Estimates for ideal, clean interfaces

{"compound": "Pm-3m TiTc(111) grown on Pm-3m TbHg(111)", "method": "ML-estimated r2SCAN+rVV10", "work of separation [J/m²]": 3.43}
{"compound": "P-1 Te3SeO8(001) grown on P2_13 RuSi(110)", "method": "ML-estimated r2SCAN+rVV10", "work of separation [J/m²]": 2.13}
{"compound": "P6_3/mmc Ti2GaN(10-11) grown on F-43m BeS(110)", "method": "ML-estimated r2SCAN+rVV10", "remark": "this method failed a lab check: work of separation", "work of separation [J/m²]": 1.05}
{"compound": "P3_112 V6C5(0001) grown on F-43m ZnTe(111)A", "method": "ML-estimated r2SCAN+rVV10", "remark": "this method failed a lab check: work of separation", "work of separation [J/m²]": 1.49}
{"compound": "Fm-3m LaTe(100) on Fm-3m RbI(100)", "method": "ML-estimated r2SCAN+rVV10", "remark": "this method failed a lab check: work of separation", "work of separation [J/m²]": 0.27}
{"compound": "Fm-3m NiSi2(111) grown on P3_221 CaIr2P2(0001)", "method": "ML-estimated r2SCAN+rVV10", "remark": "this method failed a lab check: work of separation", "work of separation [J/m²]": 2.37}
{"compound": "P4/mmm NbRu(101) grown on P-3m1 La2O3(01-11)", "method": "ML-estimated r2SCAN+rVV10", "remark": "this method failed a lab check: work of separation", "work of separation [J/m²]": 1.85}
{"compound": "I4/mcm Co2B(211) grown on P4_2/mnm IrO2(101)", "method": "ML-estimated r2SCAN+rVV10", "work of separation [J/m²]": 3.22}
{"compound": "AgMg(110) coating on Ti-terminated Ti2AlN(0001)", "method": "ML-estimated r2SCAN+rVV10", "remark": "this method has passed no lab check, and failed one on pairs that react", "work of separation [J/m²]": 3.29}
{"compound": "P63/mmc PtSn(10-10) on C2/m HgCdO2(100)", "method": "ML-estimated r2SCAN+rVV10", "remark": "this method failed a lab check: work of separation", "work of separation [J/m²]": 0.94}
{"compound": "P6/mmm YCo5(0001) grown on P6_3/mmc Ta3AlC2(0001)", "method": "ML-estimated r2SCAN+rVV10", "work of separation [J/m²]": 5.03}
{"compound": "Pm-3n Mo3Si(100) grown on Fm-3m K2PtCl6(111)", "method": "ML-estimated r2SCAN+rVV10", "remark": "this method failed a lab check: work of separation", "work of separation [J/m²]": 1.48}
{"compound": "P-62m SrAs(10-10) on Pc Ag2ZnSiS4(010)", "method": "ML-estimated r2SCAN+rVV10", "work of separation [J/m²]": 1.11}
{"compound": "P63/mmc La(0001) on R-3m NaTmS2(0001)", "method": "ML-estimated r2SCAN+rVV10", "remark": "this method failed a lab check: work of separation", "work of separation [J/m²]": 1.29}
{"compound": "R-3m PdCoO2(0001) grown on Pnma SrH2(001)", "method": "ML-estimated r2SCAN+rVV10", "remark": "this method failed a lab check: work of separation", "work of separation [J/m²]": 2.77}
{"compound": "P6_3/mmc ZrNi3(10-10) grown on P4_2/mnm IrO2(100)", "method": "ML-estimated r2SCAN+rVV10", "work of separation [J/m²]": 4.61}
{"compound": "I4_1/amd TiO2(112) grown on Pnma Sr2Sn(001)", "method": "ML-estimated r2SCAN+rVV10", "work of separation [J/m²]": 1.1}
{"compound": "P6_3/mmc Ti(0001) grown on I-42d CuInTe2(110)", "method": "ML-estimated r2SCAN+rVV10", "remark": "this method failed a lab check: work of separation", "work of separation [J/m²]": 2.3}
{"compound": "Pbcn FeAl3Si2(100) grown on Pnma Mg2SiO4(100)", "method": "ML-estimated r2SCAN+rVV10", "remark": "this method failed a lab check: work of separation", "work of separation [J/m²]": 1.25}
{"compound": "Pm-3m AuZn(100) on I4/mmm HfH2(112)", "method": "ML-estimated r2SCAN+rVV10", "work of separation [J/m²]": 2.57}
{"compound": "Pnma Ni2Si(001) grown on Cmcm ZrSi2(001)", "method": "ML-estimated r2SCAN+rVV10", "work of separation [J/m²]": 3.76}
{"compound": "P2_1/m ZrTe3(001) grown on Pnma Nb2C(100)", "method": "ML-estimated r2SCAN+rVV10", "work of separation [J/m²]": 2.2}
{"compound": "I4/mmm HfH2(101) grown on I-42d ZnGeP2(100)", "method": "ML-estimated r2SCAN+rVV10", "remark": "this method failed a lab check: work of separation", "work of separation [J/m²]": 1.73}
{"compound": "I4_1/amd Sn(100) grown on P-4m2 InGaP2(112) [zincblende (110)]", "method": "ML-estimated r2SCAN+rVV10", "remark": "this method failed a lab check: work of separation", "work of separation [J/m²]": 0.79}
{"compound": "P6_3/mmc Tm(0001) grown on Fd-3m TiW(110) [bcc (110)]", "method": "ML-estimated r2SCAN+rVV10", "work of separation [J/m²]": 3.25}
{"compound": "I4/mmm MoSi2(101) on C2/m TiO(201)", "method": "ML-estimated r2SCAN+rVV10", "work of separation [J/m²]": 2.93}
{"compound": "I4_1/amd Sn(100) grown on P6_3/mmc V2AlC(0001)", "method": "ML-estimated r2SCAN+rVV10", "work of separation [J/m²]": 3.27}
{"compound": "Cmcm Zr3AlN(001) grown on I-42m Cu2CdSiTe4(103)", "method": "ML-estimated r2SCAN+rVV10", "remark": "this method failed a lab check: work of separation", "work of separation [J/m²]": 2.18}
{"compound": "P6_3/mmc Pt2Si3(0001) grown on P4/mbm Nb3B2(110)", "method": "ML-estimated r2SCAN+rVV10", "work of separation [J/m²]": 4.17}
{"compound": "Pm-3n Cr3Si(100) grown on F-43m CdTe(100)", "method": "ML-estimated r2SCAN+rVV10", "remark": "this method failed a lab check: work of separation", "work of separation [J/m²]": 2.03}
{"compound": "P63/mmc AuSn(10-10) on Fm-3m Pt(110)", "method": "ML-estimated r2SCAN+rVV10", "work of separation [J/m²]": 3.25}
{"compound": "F-43m ZnS(100) grown on F-43m BeS(100)", "method": "ML-estimated r2SCAN+rVV10", "work of separation [J/m²]": 1.11}